Machine-learning estimates, not calculations

* fcc Al(100) on top of tetragonal TaO2(110): ML-r2SCAN+rVV10 work of separation 1.76 J/m²
* fluorite-type PtIn2(110) on top of perovskite YScO3(001): ML-r2SCAN+rVV10 (remark: this method failed a lab check: work of separation) work of separation 1.15 J/m²
* P63/mmc Hf(0001) on P42/mnm SnO2(100): ML-r2SCAN+rVV10 (remark: this method failed a lab check: work of separation) work of separation 5.62 J/m²
* Fm-3m Co(100) on Pna21 ZnSiN2(010): ML-r2SCAN+rVV10 (remark: this method failed a lab check: work of separation) work of separation 2.45 J/m²